Machine-learning estimates, not calculations

When Ta(110) on NaCl(110) (rock salt structure) is calculated with ML-estimated r2SCAN+rVV10 (remark: this method failed a lab check: a work of adhesion's change between two substrates), the work of separation is 0.66 J/m².

We ran ML-estimated r2SCAN+rVV10 on P63/mmc V2AlC(0001) on R-3m Al4C3(0001) (remark: this method failed a lab check: work of separation) and found that its work of separation is 2.37 J/m².

When the MoSi₂ (101)/Re (0001) interface is calculated with ML-estimated r2SCAN+rVV10, the work of separation is 4.6 J/m².

We ran ML-estimated r2SCAN+rVV10 on P-6m2 WC(11-20) on Pnma TiSi(210) and found that its work of separation is 4.03 J/m².

When the InTe (100)/Th (100) interface is calculated with ML-estimated r2SCAN+rVV10, the work of separation is 2.12 J/m².

When the fcc Co (100)/Cu₂CdSnTe₄ (001) interface is calculated with ML-estimated r2SCAN+rVV10 (remark: this method failed a lab check: work of separation), the work of separation is 1.95 J/m².

We ran ML-estimated r2SCAN+rVV10 on the Sr₂NBr (0001)/Ag₂SiS₃ (10-1) interface and found that its work of separation is 0.42 J/m².

When the HfRu (110)/ZrSe₃ (001) interface is calculated with ML-estimated r2SCAN+rVV10 (remark: this method failed a lab check: work of separation), the work of separation is 2.04 J/m².

When the ZrTe₃ (001)/ZnGa₂O₄ (100) interface is calculated with ML-estimated r2SCAN+rVV10 (remark: this method failed a lab check: work of separation), the work of separation is 0.38 J/m².

We ran ML-estimated r2SCAN+rVV10 on Cmce LaOS(110) on Pnma Mg2SiO4(100) and found that its work of separation is 1.36 J/m².

When the TiSb₂ (110)/YAg (110) interface is calculated with ML-estimated r2SCAN+rVV10, the work of separation is 2.13 J/m².

When Pm-3n W(110) on Pm-3m ScPt3(110) is calculated with ML-estimated r2SCAN+rVV10, the work of separation is 5.56 J/m².

We ran ML-estimated r2SCAN+rVV10 on P-6m2 WN(0001) on I41/amd Sn(101) and found that its work of separation is 3.29 J/m².

When the Nb₄N₅ (001)/WN (0001) interface is calculated with ML-estimated r2SCAN+rVV10, the work of separation is 4.36 J/m².

When the Fe₄N (100)/Cu₃Au (111) interface is calculated with ML-estimated r2SCAN+rVV10, the work of separation is 3.4 J/m².

We ran ML-estimated r2SCAN+rVV10 on the CuScO₂ (10-10)/SrZnO₂ (001) interface and found that its work of separation is 1.97 J/m².